Estimates for ideal, clean interfaces

Compound, Method, Remark, Work of separation [J/m²]
tetragonal Mn2Au (103)/tetragonal MgGeP2 (110) stack, ML-predicted r2SCAN+rVV10, this method failed a lab check: work of separation, 1.98
cubic MgAu (111)/cubic ErMg (111) stack, ML-predicted r2SCAN+rVV10, -, 2.7